Approximate values from a learned model for known or invented materials

With ML-r2SCAN+rVV10, we obtain for YN$_2$F$_9$ (P2$_1$) an elastic modulus c$_{66}$ of 10.9 GPa.
With ML-r2SCAN+rVV10, we obtain for RbDyZnSe$_3$ (Cmcm) an elastic modulus c$_{66}$ of 19.7 GPa.
With ML-r2SCAN meta-GGA, we obtain for Na$_3$PdSc$_3$O$_8$ (C2/m) an elastic modulus c$_{66}$ of 77.4 GPa.
Calculations on CaScSn$_6$ (P4/mmm) with ML-r2SCAN meta-GGA yield an elastic modulus c$_{66}$ of 27.4 GPa.
Calculations on La$_3$ZnAl (Cmcm) with ML-r2SCAN meta-GGA yield an elastic modulus c$_{66}$ of 33.8 GPa.
Calculations on Ba$_2$Mn$_2$P$_2$S (I4/mmm) with ML-r2SCAN+rVV10 yield an elastic modulus c$_{66}$ of 42.9 GPa.
With ML-r2SCAN meta-GGA, we obtain for YCoCu (P4/nmm) an elastic modulus c$_{66}$ of 47.3 GPa.
Calculations on Ra$_3$Be$_2$O$_7$ (I4/mmm) with ML-r2SCAN meta-GGA yield an elastic modulus c$_{66}$ of 45.6 GPa.